ML-r²SCAN gives LaCa8Ni4 (I4/mmm) an optical reflectivity R at 450 nm of 54.6 %.